Predictions of a model fitted to DFT for real and hypothetical materials

formula & theory & remark & ΔE_c (barrier for electrons) [eV] \\
\hline
a-Ca0.7Si0.3O1.3 on a Si substrate & ML-r²SCAN with hybrid band edges & a learned potential made the glass; this method failed a lab check & 1.8 \\
a-Si0.9Mg0.1O1.9 on a GaN substrate & ML-r²SCAN with hybrid band edges & a learned potential made the glass; this method failed a lab check & 3.9 \\
a-Pr0.6Sc0.4O1.29N0.14 on a GaN substrate & ML-r²SCAN with hybrid band edges & a learned potential made the glass; this method failed a lab check; 4f levels left out & 1.4 \\
a-P0.7Al0.3O2.2 on an InAs substrate & ML-r²SCAN with hybrid band edges & a learned potential made the glass; this method failed a lab check & 5.1 \\
amorphous Nd0.8Si0.2O1.6 on GaN & ML-r²SCAN with hybrid band edges & a learned potential made the glass; this method failed a lab check; 4f levels left out & 2.0 \\
amorphous Be0.5Ge0.5O0.91N0.39 on 4H-SiC & ML-r²SCAN with hybrid band edges & a learned potential made the glass; this method failed a lab check & 0.3 \\
a-Y0.7Ti0.3O1.41N0.16 on a Ge substrate & ML-r²SCAN with hybrid band edges & a learned potential made the glass; this method failed a lab check & 2.1 \\
a-Ho0.8Sc0.2O1.5 on a GaAs substrate & ML-r²SCAN with hybrid band edges & a learned potential made the glass; this method failed a lab check; 4f levels left out & 1.8 \\
a-Tb2Ca2O5 on a 4H-SiC substrate & ML-r²SCAN with hybrid band edges & a learned potential made the glass; this method failed a lab check; 4f levels left out & -0.4 \\
a-Al0.8Y0.2O1.5 on an InGaAs2 substrate & ML-r²SCAN with hybrid band edges & a learned potential made the glass; this method failed a lab check & 3.0 \\
a-GaO1.09N0.27 on a GaN substrate & ML-r²SCAN with hybrid band edges & a learned potential made the glass; this method failed a lab check & 0.2 \\
amorphous Ta0.8Al0.2O2.3 on InGaAs2 & ML-r²SCAN with hybrid band edges, after melting in r²SCAN & this method failed a lab check & 2.2 \\
a-Si0.8Tm0.2O1.9 on a 4H-SiC substrate & ML-r²SCAN with hybrid band edges & a learned potential made the glass; this method failed a lab check; 4f levels left out & 2.3 \\
a-La0.7Ga0.3O1.5 on a 4H-SiC substrate & ML-r²SCAN with hybrid band edges & a learned potential made the glass; this method failed a lab check & 0.2 \\
a-GaLaO3 on a Ge substrate & ML-r²SCAN with hybrid band edges & a learned potential made the glass; this method failed a lab check & 2.1 \\
a-Si0.7Al0.3N1.23 on an InAs substrate & ML-r²SCAN with hybrid band edges & a learned potential made the glass; this method failed a lab check & 3.1 \\